Compound, Symmetry, System, Functional, Remark, Result
hexagonal YScC4, P6/mmm, -, ML-r²SCAN, -, plasma frequency ωp 5.7 eV
rhombohedral Y2CuRhO6, R-3, 300 K, ML-r²SCAN, -, κL (isotopically pure) 2.3 W/(m·K)
orthorhombic Ca3Sc4Ir2C2Se5, Cmmm, -, ML-r²SCAN, -, formation energy -1.4 eV atom⁻¹
Fm-3m K2O(111) deposited on P-3m1 Mg3Sb2(0001), -, -, ML-r2SCAN+rVV10, this method failed a lab check, separation work 0.9 J/m^2
a-Si0.9Zr0.1O1.71N0.19/InAs stack, -, -, ML-r2SCAN with hybrid band edges, a learned potential made the glass; this method failed a lab check, ΔEc (Si0.9Zr0.1O1.71N0.19 relative to InAs) 4.6 eV
orthorhombic Te2SO7, Pmn21, -, ML-r2SCAN+rVV10, -, me* 1.4 m_e
In0.25Ga0.75As0.6875Sb0.3125/In0.875Ga0.125P on Al0.25Ga0.75Sb(001), -, -, ML-HSE06+SOC, this method failed a lab check, conduction band lineup (In0.875Ga0.125P measured from In0.25Ga0.75As0.6875Sb0.3125) 0.2 eV
AlN(0001) covered by Mo8P5, -, -, ML-r2SCAN with HSE06 band edges, this method failed a lab check, electron barrier height 2.3 eV